Approximate values: calculated results with some random noise added.

Turning to In0.625Al0.375P/In0.1875Ga0.8125As0.3125P0.6875 on GaAs(001), the approximate HSE06+SOC valence band offset (first layer relative to the second layer) amounts to about -0.24 eV.
The value we adopt for the approximate r2SCAN ΔE_seg (deepest site) of Mn solute in Mo at 800 K is about -0.58 eV.
Estimated upper bound on the migration barrier in the (1 0 0) plane for vacancy-assisted diffusion of substitutional indium on aluminum sites in θ-Al2O3 (C2/m, triply negative) (approximate r2SCAN): about 3.5 eV.
Using approximate HSE06, we find that the migration barrier within the (1 0 0) plane for diffusion of interstitial sulfur in orthorhombic YF3 (Pnma, doubly negative) is 0.94 eV.
Result for C on O's site next to Mg on Hf's site in HfO2 (Pca21) (remark: the host may rearrange around C_O(+4)), approximate r2SCAN level, complex binding energy (energy released on pairing) for C_{O}^{••••} + Mg_{Hf}′′ -> (C_{O}–Mg_{Hf})^{••}: about 2.5 eV.
